# Neural-network predictions for possibly hypothetical materials

When CaMg2AsP (#1) is calculated with ML-DFT-r2SCAN, the longitudinal e_max is 0.15 C/m2.

We ran ML-DFT-r2SCAN on La2Zr4GeP2 (#189) and found that its product of resistivity and electron mean free path along the least favourable axis is 42.8 ×10⁻¹⁶ Ω m².

We ran ML-r2SCAN and r2SCAN+rVV10 on RaSnOTe (#62) and found that its n_max − n_min is 0.859.

When Au8ZnGe2 (#12) is calculated with ML-DFT-r2SCAN, the predicted band gap with SOC is 0.00 eV.

When FeScTaO5 (#9) is calculated with ML-r2SCAN+U, the maximum local moment m_max is 3.36 Bohr magnetons.

When Pnma GeSe(001) on P213 RuSi(100) is calculated with ML-r2SCAN+rVV10, the interface dipole barrier is -0.22 eV.

We ran ML-r2SCAN+U shifted to the HSE06 gap on Na13Mn2PtBr17Cl4 (#8) and found that its refractive index n (λ → ∞) is 1.77.

When Ca3Mg3Zn2Ga (#189) is calculated with ML-DFT-r2SCAN, the stiffness matrix element C13 is 34 GPa.